Estimated by a model fitted to DFT

compound; space group; case; functional; remark; result
polar orthorhombic hafnia; Pca21; substitutional S impurity at the O site next to an interstitial K atom; ML-estimated HSE06 hybrid DFT; -; binding energy Eb (energy released on pairing) for S_O^0 + K_i^+ -> (S_O-K_i)^+ 0.19 eV
β-gallium(III) oxide; C2/m; substitutional Al impurity at the Ga site next to a substitutional Mo impurity at the Ga site; ML-HSE06 hybrid DFT; shallow levels aren't counted; (2+/+) double donor level above the valence band 2.04 eV